Estimated by a model fitted to DFT

surrogate r²SCAN+rVV10 predicts that I4/m Zr5Te4(110) on Pnnm NiSb2(010) has a work of separation of 1 J/m².
surrogate r²SCAN+rVV10 predicts that Co$_2$FeAl(100) [Fm$\bar{3}$m]/NdSb(100) [Fm$\bar{3}$m] has a work of separation of 2.4 J/m².
surrogate r²SCAN+rVV10 predicts that CuInS$_2$(101) [I$\bar{4}$2d]/Cu$_2$ZnGeSe$_4$(101) [I$\bar{4}$2m] has a work of separation of 1.64 J/m².
surrogate r²SCAN+rVV10 predicts that Pm-3m LuPd(110) on Fm-3m BaTe(100) (remark: this method failed a lab check: work of separation) has a work of separation of 1.1 J/m².
surrogate r²SCAN+rVV10 predicts that YAlO$_3$(100) (orthorhombic perovskite type) covered by Mg(0001) (remark: this method failed a lab check: a work of adhesion's change between two substrates) has a work of separation of 1.04 J/m².
surrogate r²SCAN+rVV10 gives SiC(10$\bar{1}$0) (4H structure) covered by W(110) (remark: this method failed its lab check) a work of separation of 3.87 J/m².
surrogate r²SCAN+rVV10 gives Pm-3m TbHg(111) on P63/mmc TiSe(10-10) a work of separation of 1.75 J/m².
surrogate r²SCAN+rVV10 predicts that Ti$_2$O(10$\bar{1}$0) [P$\bar{3}$m1]/LiNbO$_3$(11$\bar{2}$0) [R3c] (remark: this method failed a lab check: work of separation) has a work of separation of 3.79 J/m².
surrogate r²SCAN+rVV10 predicts that Zr$_5$Si$_3$(0001) [P6$_3$/mcm]/K$_2$O(111) [Fm$\bar{3}$m] (remark: this method failed a lab check: work of separation) has a work of separation of 1.97 J/m².
surrogate r²SCAN+rVV10 gives Ti$_2$N(110) [P4$_2$/mnm]/LaSn$_3$(111) [Pm$\bar{3}$m] a work of separation of 2.9 J/m².
surrogate r²SCAN+rVV10 predicts that Sb(0001) [R$\bar{3}$m]/PrAlO$_3$(01$\bar{1}$2) [R$\bar{3}$c] (remark: this method failed a lab check: work of separation) has a work of separation of 0.61 J/m².
surrogate r²SCAN+rVV10 predicts that Ta$_2$N(0001) [P$\bar{3}$1m]/In$_6$WO$_{12}$(0001) [R$\bar{3}$] (remark: this method failed a lab check: work of separation) has a work of separation of 3.53 J/m².
surrogate r²SCAN+rVV10 predicts that RbYS$_2$(0001) [R$\bar{3}$m]/InSe(0001) [R3m] has a work of separation of 0.23 J/m².
surrogate r²SCAN+rVV10 predicts that CaTiO$_3$(001) (orthorhombic perovskite type) covered by Be(0001) (remark: this method failed a lab check: a work of adhesion's change between two substrates) has a work of separation of 1.07 J/m².
surrogate r²SCAN+rVV10 gives Hf$_2$Si(001) [I4/mcm]/K$_2$O(110) [Fm$\bar{3}$m] (remark: this method failed a lab check: work of separation) a work of separation of 1.5 J/m².
surrogate r²SCAN+rVV10 gives TiGa$_3$(112) [I4/mmm]/HfB$_{12}$(110) [Fm$\bar{3}$m] a work of separation of 3.28 J/m².